{"formula": "Li2S2Sr", "sg": "Pbca, orthorhombic", "xc": "ML-r²SCAN+rVV10", "hole effective mass [mₑ]": 1.23}
{"formula": "KO2PaSe", "sg": "P4mm, tetragonal", "xc": "ML-DFT (r2SCAN)", "hole effective mass [mₑ]": 1.17}
{"formula": "Ca5Mn4O9", "sg": "Cm, monoclinic", "xc": "ML-r²SCAN+U", "hole effective mass [mₑ]": 9.1}
{"formula": "Mg5N2Te2", "sg": "Pbam, orthorhombic", "xc": "ML-r²SCAN+rVV10", "hole effective mass [mₑ]": 0.69}
{"formula": "F4KRbZn", "sg": "I4mm, tetragonal", "xc": "ML-DFT (r2SCAN)", "hole effective mass [mₑ]": 2.00}
{"formula": "Bi3Br24Cl2Cu3Fr8K3", "sg": "P-1, triclinic", "xc": "ML-r²SCAN+rVV10", "hole effective mass [mₑ]": 4.2}
{"formula": "CuGaF6", "sg": "P312", "xc": "ML-r²SCAN+U", "hole effective mass [mₑ]": 11.5}
{"formula": "La3S8Se2Ti3", "sg": "P2_1/m, monoclinic", "xc": "ML-r²SCAN+U", "hole effective mass [mₑ]": 5.5}
{"formula": "Ba2MnO6Zr", "sg": "I4/mmm, tetragonal", "xc": "ML-r²SCAN+U", "hole effective mass [mₑ]": 2.29}
{"formula": "C22H14Cl2O", "sg": "Pc", "xc": "ML-r²SCAN+rVV10", "hole effective mass [mₑ]": 7.0}
{"formula": "GeRbS3Y", "sg": "P2_1/m, monoclinic", "xc": "ML-r²SCAN+rVV10", "hole effective mass [mₑ]": 1.08}
{"formula": "PtO2(NO2)(NO3)", "sg": "P42", "xc": "ML-r²SCAN+rVV10", "hole effective mass [mₑ]": 6.2}